Provenance: each value below was estimated by a machine-learned model emulating the named method, and none was calculated or measured. Some random noise has been added.

[ML-estimated r2SCAN] The interfacial work of separation (both surfaces relaxed, impurity retained by the one that binds it more strongly) for W(110) in contact with bixbyite-type Sc2O3(110) across an interface containing 5.9 atoms/nm² of Ti (remark: not checked against measurements) is 2.57 J/m2.
ML-estimated r2SCAN+rVV10 | a layer of Ag(111) on a substrate of Mn5Si3-type Ti5Si3(10-10) with S at a coverage of 0.55 ML sandwiched between them (remark: this method has passed no lab check, and failed one on pairs that react) | relaxed separation work (lower of the values for leaving the impurity on the film or on the substrate) | 0.7 J/m²
Going by ML-estimated r2SCAN+rVV10, the relaxed separation energy per unit area for Ce(001) deposited over a sheet density of 3.6e14 F atoms per cm² on C40-type TaSi2(10-11) (remark: this method has passed no lab check, and failed one on pairs that react) should be 2.6 J/m2.
Question: For IrO2(101) (rutile structure) coated with Cu3Au(111), with an amount of O equivalent to 0.56 ML at the boundary (remark: not checked against measurements), what is the work of separation (relaxed separated slabs minus the joined interface, per unit area, with the impurity on its preferred side) in ML-estimated r2SCAN? Answer: 2.0 J/m².
ML-estimated r2SCAN separation energy per unit area (after relaxation, impurity kept on the side that minimizes the energy) for the Pd(111)/wolframite-type ZnWO4(010) boundary decorated with 1/3 ML of Cl (remark: not checked against measurements): 0.0 J/m².
The ML-estimated r2SCAN relaxed separation energy per unit area for Rh(111) in contact with CaCO3(10-14) (calcite structure) across an interface containing 5.0e14 Mg atoms per square centimetre (remark: not checked against measurements) is about 0.67 J/m².
The table lists the ML-estimated r2SCAN film-substrate work of separation (including relaxation, with the impurity remaining on the surface where it is more stable) for the Nb(110)/YF3(010) (β-YF3 structure) junction incorporating N at a dose of 6.0e14 cm^-2 (remark: not checked against measurements) as 0.7 J/m2.
If you need the impurity-modified work of separation for CuAu(101) on Zr-ended aluminium diboride-type ZrB2(0001) with 9.0 Cl atoms per square nanometre trapped beneath the film (remark: not checked against measurements), ML-estimated r2SCAN gives 0.1 J/m2.
Evaluating the film-substrate work of separation (including relaxation, with the impurity remaining on the surface where it is more stable) for Tl(0001) on TaN-ended Ta2N(11-21) (ε-Fe2N structure) with 4.9 atoms/nm² of Si where the two meet (remark: not checked against measurements) with ML-estimated r2SCAN gives 1.01 J/m².
Within the ML-estimated r2SCAN approximation, the relaxed work of separation (cost per unit area of detaching the film, with the impurity on the more favourable face) for the Cr(110)-on-baddeleyite-type HfO2(-111) interface carrying 1.1e15 atoms/cm² of F (remark: not checked against measurements) takes the value about 0.54 J/m2.
When an interface holding O impurities at 1.0e15 cm⁻² between Al3Sc(111) and YOF(0001) (rhombohedral oxyfluoride structure) (remark: not checked against measurements) is treated with ML-estimated r2SCAN, the relaxed separation energy per unit area is about 0.77 J/m2.
Estimated relaxed separation energy per unit area for an overlayer of Au(001) on β-gallia-type Ga2O3(010) with Al at a coverage of 2/3 ML at the buried interface (remark: not checked against measurements) (ML-estimated r2SCAN): 2.3 J/m².
The entry for a film of Ni(111) on ZrO2(100) (polar orthorhombic hafnia structure) with B at a coverage of 0.33 ML at the interface (remark: this method failed a lab check: a work of adhesion's change between two substrates) records the ML-estimated r2SCAN+rVV10 relaxed work of separation (impurity left on the energetically preferred surface) as 2.1 J/m2.
The entry for Pd(001) deposited over 14.3 atoms of C per square nanometre on ZrO2(101) (tetragonal zirconia structure) (remark: not checked against measurements) records the ML-estimated r2SCAN work of separation (relaxed separated slabs minus the joined interface, per unit area, with the impurity on its preferred side) as about 0.5 J/m2.
